Estimates from a network trained on simulations for materials that may not exist (not calculations).

With ML-r2SCAN, we obtain for orthorhombic Zr₃Sb₂Os₃ [Immm] a bulk modulus B of 175 GPa.
With ML-r2SCAN+U+rVV10, we obtain for monoclinic V₃SBr₄I₃ [Cm] a hole effective mass mh* of 3.5 m_e.
With ML-r2SCAN, we obtain for trigonal Sr₄NbGa₃WO₁₄ [P3̄m1] a high-frequency relative permittivity of 4.46.
With ML-r2SCAN+rVV10 with HSE06 band edges, we obtain for CuZn(110) deposited on SnO₂(110) an n-type Schottky barrier of -0.21 eV.
Calculations on interstitial hydrogen in orthorhombic Ba₂Ca₃Br₄F₆ [Pmmm] with ML-HSE06 (remark: further charges may be stable) yield a (+/0) thermodynamic transition level above the valence band edge of 3.44 eV.
Calculations on the (102) surface of Ta4O [I4/mmm] with ML-PBEsol yield an electron work function of 4.18 eV.
Calculations on an Ag₅SbS₄(010) (Cmc2₁)/LaN(100) (Fm3̄m) heterostructure with ML-r2SCAN+rVV10 with HSE06 band edges yield a VBO (film − the substrate) of -0.68 eV.
With ML-r2SCAN, we obtain for cubic Bi₃Te₂Se [I4̄3m] a formation energy from the elements of -0.17 eV per atom.
Calculations on orthorhombic Ga₂SbPSe₂ [Pnma] with ML-r2SCAN and r2SCAN+rVV10 yield a low-frequency dielectric constant of 11.2.
Calculations on KY2AsTe2 [P-3m1] with ML-r2SCAN and r2SCAN+rVV10 yield a low-frequency dielectric constant of 15.7.
With ML-r2SCAN+rVV10 with HSE06 band edges, we obtain for Ag(001) on SrMoO4(112) (scheelite structure) an n-type Schottky barrier of 0.98 eV.
With ML-r2SCAN+rVV10 with HSE06 band edges, we obtain for P-4m2 AlInAs2(001) [zincblende (100)] on Fm-3m SrS(100) a VBO (film − the substrate) of 1.61 eV.
With ML-r2SCAN+rVV10 with HSE06 band edges, we obtain for substitutional rhodium on the magnesium site in tetragonal Mg₂TeSe [I4̄2d] (remark: further charges may be stable) a (+/0) thermodynamic transition level above the valence band edge of 0.73 eV.
Calculations on orthorhombic CaBi₂O₄ [Imma] with ML-r2SCAN yield a formation energy from the elements of -1.78 eV per atom.
Calculations on SrCa3Cu4Ag4Au12 [P4/mmm] with ML-r2SCAN yield a formation energy from the elements of -0.36 eV per atom.
Calculations on Ag(001) deposited on Li-terminated LiAlO₂(101) with ML-r2SCAN+rVV10 (remark: this method failed a lab check) yield an interface separation energy of 0.55 J m⁻².